Calculated results with some random noise added

bixbyite In2O3 [Ia-3], Sn_In-Ti_In complex by approximate HSE06 → binding energy (positive if they attract) (Fermi level at mid-gap) -0.49 eV
2H-AlN, complex of substitutional Hf on the Al site and substitutional Si on the Al site at nearest-neighbour separation by approximate HSE06 → transition level below conduction band (+1/0) 0.9 eV
rutile SnO2 [P42/mnm], Zn occupying one Sn site immediately neighbouring Al substituting for Sn by approximate HSE06 (remark: the host may rearrange around Al_Sn–Zn_Sn(0)) → charge-conserving binding energy for Al_Sn(0) + Zn_Sn(0) → Al_Sn–Zn_Sn(0) 1.76 eV
4H-SiC, nearest-neighbour pair of P on the C sublattice and the F_C substitutional defect by approximate HSE06 → E(+1/0) − E_VBM 2.15 eV
wurtzite GaN, nearest-neighbor pair of the gallium vacancy and a cadmium atom occupying a gallium site by approximate HSE06 (remark: Cd_Ga–v_Ga(-4) may not be converged; Cd_Ga–v_Ga can rearrange into a lower defect) → binding energy of the -4 complex -1.41 eV
silicon, nearest-neighbour configuration of B on the Si sublattice and the Si_i defect by approximate HSE06 → E_B (neutral) 1.22 eV
SrTiO3 [I4/mcm], Br(i), q = +1, tetragonal by approximate HSE06 (remark: The lowest form's or the saddle's largest moves, in the smaller cell and then in HSE06, add up to over 0.8 Å, so HSE06's value is less sure) → migration barrier (in all three dimensions) 0.99 eV
anatase TiO2, substitutional Mg on the Ti site in the first coordination shell of a single N atom replacing O by approximate HSE06 (remark: Mg_Ti–N_O(+5) has rearranged away from the named sites; Mg_Ti–N_O(+5) may not be converged) → ε(+5/+2) referenced to the valence band edge 2.14 eV
alpha-quartz SiO2 [P3221], Sn_Si-Li_i complex by approximate HSE06 (remark: the host may rearrange around Sn_Si–Li_i(-1); the host may rearrange around Li_i(-1)) → binding energy evaluated at the conduction band's bottom 2.32 eV
monoclinic HfO2 [P21/c], interstitial F paired with the Sn-on-Hf substitution at nearest-neighbour distance by approximate HSE06 (remark: Sn_Hf–F_i can rearrange into a lower defect; the host may rearrange around F_i(0); F_i can rearrange into a lower defect) → binding energy in the neutral charge state -0.46 eV
cubic Y2O3, complex of F at an O site and Hf in place of one Y atom by approximate HSE06 → +2/0 level relative to the VBM 4.95 eV
θ-Al2O3, Hf_Al substitution beside F in place of one O atom by approximate HSE06 → binding energy associated with F_O(-1) + Hf_Al(-1) → F_O–Hf_Al(-2) 1.66 eV
zinc-blende CdTe, substitutional Ag on the Cd site as a nearest neighbour of an empty Cd lattice site by approximate HSE06 (remark: Ag_Cd–v_Cd(-3) is lower with its parts further apart; Ag_Cd–v_Cd can rearrange into a lower defect) → binding energy for Ag_Cd(-1) + v_Cd(-2) → Ag_Cd–v_Cd(-3) -0.32 eV
rock-salt TiC, Mg_Ti bound to a nearest-neighbour Ti vacancy by approximate r2SCAN (remark: The search reached its limit of time before it had tried every likely hop, so a lower path is likelier than usual; In r2SCAN the search met a form with two or more host atoms on other elements' sites, 3.7 eV under the path's top; The C atoms round a vacancy of Ti can bond to each other in many ways, of which a search meets only some) → migration enthalpy (in all three dimensions) 5.86 eV
SnO [P4/nmm], Na atom at an interstitial site [+1], tetragonal by approximate r2SCAN → migration barrier (within the (0 0 1) plane) 0.6 eV
h-BN [P63/mmc], N substituting for B beside C replacing a B atom by approximate HSE06 → transition level above valence band (0/-1) 4.62 eV
monoclinic ZrO2, substitutional Ga on the Zr site next to the N_O substitutional defect by approximate HSE06 (remark: Ga_Zr–N_O(+6) may not be converged) → transition level above valence band (+6/+4) 0.63 eV
ZnSe [F-43m], vacancy-mediated Ca diffusion, zinc-blende, on Zn's site, paired with a vacancy of Zn, charge -2 by approximate HSE06 (remark: The r2SCAN search in 128 sites also met a path whose top is at only about 1.3 eV) → long-range migration barrier (in all three dimensions) 1.15 eV
fluorite CaF2, +1 state of the Ga interstitial by approximate r2SCAN → kinetic barrier to long-range diffusion (in all three dimensions) 1.33 eV
AlAs [F-43m], Sb migration by the interstitial mechanism, zinc-blende, charge -1 by approximate r2SCAN (remark: In r2SCAN a form with the displaced host atom further from the guest, or the host further rearranged, lies up to 0.6 eV below the lowest compact form) → migration barrier (in all three dimensions) 0.91 eV
LiTaO3 [R3c], diffusing Ru interstitials in charge state +2, rhombohedral by approximate r2SCAN → kinetic barrier to long-range diffusion (in all three dimensions) 3.5 eV
C-type Sc2O3, Si on Sc's site next to Zr on Sc's site by approximate HSE06 → energy gain upon Si_Sc(+1) + Zr_Sc(0) → Si_Sc–Zr_Sc(+1) -0.05 eV
rutile GeO2 [P42/mnm], Al on Ge's site next to As on Ge's site by approximate HSE06 → neutral binding energy 4.24 eV
TaN, vacancy-assisted F on N sites (with V_N), WC-type by approximate r2SCAN → migration energy (within the (0 0 1) plane) 3.63 eV